Properties predicted by machine learning (not first-principles results):

We ran ML-r2SCAN with HSE06 band edges on ZnTe(001) covered by TaPd$_2$ (remark: this method failed a lab check) and found that its Schottky barrier to the conduction band is 1.3 eV. When triclinic Zr$_2$Ge$_2$BTe$_9$ (No. 1) is calculated with ML-r²SCAN, the estimated bandgap energy is 0.0 eV. When the Ta(110)–1L-SnO interface is calculated with ML-r2SCAN+rVV10 with HSE06 band edges (remark: this method failed a lab check), the Schottky barrier to the conduction band is 1.6 eV. We ran ML-r²SCAN on a-Al$_2$O$_3$ with an Al$_3$Nb metal gate (remark: a learned potential made the glass; this method failed a lab check) and found that its EWF is 3.7 eV. We ran ML-r2SCAN+rVV10 on orthorhombic KRaNa$_3$Sb$_2$ (No. 51) (temperature: 300) and found that its lattice contribution to the thermal conductivity at 300 K (directional average, single isotope per element, r2SCAN + BTE) is 0.9 W/m·K. We ran ML-r²SCAN on orthorhombic Sc$_3$NaIn (No. 62) and found that its resistivity ρ at 300 K is 112 μΩ-cm. When melt-quenched amorphous Ga$_{0.07}$Si$_{0.12}$Te$_{0.81}$ is calculated with an ML model of a learned potential, the mass density ρ$_m$ is 5.1 g cm⁻³. We ran an ML model of a dielectric-dependent hybrid+SOC on Sr0.5Pb0.5TiO3/PbTiO3 on Sr0.5Pb0.5HfO3(001) (remark: this method failed a lab check) and found that its E$_v$(first layer) - E$_v$(second layer) is -0.1 eV. We ran an ML model of a learned potential on melt-quenched amorphous Ga$_{0.34}$Si$_{0.06}$S$_{0.6}$ and found that its mass density ρ$_m$ is 3.1 g cm⁻³. When arsenic diffusion via vacancies in monoclinic Ba$_{11}$As$_4$Se$_5$ (No. 5) (ion charge: 1, path: the easiest) is calculated with ML-r2SCAN on a learned potential's paths, the activation energy for migration is 1.7 eV. We ran ML-r2SCAN+rVV10 with HSE06 band edges on a KAs(010) (P2$_1$2$_1$2$_1$)/SrMg$_2$Bi$_2$(0001) (P$\bar{3}$m1) stack and found that its E$_v$(film) - E$_v$(substrate) is -0.5 eV. When a V$_{\mathrm{In}}^{0}$ center in cubic In$_3$GaSb$_4$ (No. 215) (at the In-rich extreme) is calculated with ML-r2SCAN+rVV10, the ΔE$_f$ is 2.4 eV. When the PdBi$_2$–1L-WSi$_2$N$_4$ interface is calculated with ML-r2SCAN+rVV10, the work of separation without relaxation is 0.3 J m-2. We ran ML-r2SCAN with hybrid band edges on the GaN/a-Al$_{0.7}$Tm$_{0.3}$O$_{1.5}$ interface (remark: a learned potential made the glass; this method failed a lab check; 4f levels left out) and found that its CBO (barrier for electrons) is 2.2 eV. We ran ML-HSE on rhombohedral MgZrAs$_2$ (No. 166) and found that its estimated bandgap energy is 0.0 eV. When the GaN/a-Ba$_{0.5}$Zr$_{0.5}$O$_{1.29}$N$_{0.14}$ interface is calculated with ML-r2SCAN with hybrid band edges (remark: a learned potential made the glass; this method failed a lab check), the CBO (barrier for electrons) is 1.5 eV. When tetragonal RbAu$_4$Sn$_4$(201) (No. 137) is calculated with ML-RPBE, the energy of hydrogen adsorption with the revised Perdew–Burke–Ernzerhof (RPBE) functional is 0.1 eV. When melt-quenched amorphous Co$_{0.25}$Ta$_{0.23}$Nb$_{0.12}$B$_{0.4}$ is calculated with ML-r²SCAN (remark: a learned potential made the glass; the modulus is about 15% above a fully relaxed glass's), the elastic modulus is 248 GPa. When orthorhombic CaZn$_4$O$_5$ (No. 36) is calculated with ML-r²SCAN (remark: without LO-TO splitting), the top zone-centre optical mode is 571 cm⁻¹. When a-W$_{0.6}$Hf$_{0.25}$Cu$_{0.15}$ is calculated with ML-r²SCAN (remark: a learned potential made the glass), the formation energy per atom is 0.3 eV/atom. When orthorhombic Sr$_2$SiSe$_2$S$_2$ (No. 40) is calculated with ML-r2SCAN+rVV10, the electron band mass is 0.6 m_e. We ran an ML model of the study of adsorption in HSE06 (starting from r2SCAN's structures) on the (100) surface of C8H12BrNO3 (P1) and found that its HSE06 adsorption energy of OH is 1.7 eV. We ran an ML model of a dielectric-dependent hybrid+SOC on β-Al$_{0.75}$In$_{0.5}$Ga$_{0.75}$O$_3$/β-Al$_{1.25}$In$_{0.5}$Ga$_{0.25}$O$_3$, pseudomorphic on β-Al$_{0.25}$In$_{0.25}$Ga$_{1.5}$O$_3$(001) (remark: this method failed a lab check) and found that its E$_v$(first layer) - E$_v$(second layer) is 0.2 eV. We ran ML-r2SCAN+rVV10 on Ni(001) on Ta3N5(110) (pseudobrookite structure) (remark: this method failed a lab check) and found that its W$_{sep}$ is 2.4 J m-2.